# Predictions of a model fitted to DFT for real and hypothetical materials

We ran ML-r2SCAN+rVV10 with HSE06 band edges on R-3m Sr3P2O8(0001) on F-43m TiNiSn(110) and found that its ΔEv (Sr3P2O8 relative to TiNiSn) is -3.7 eV.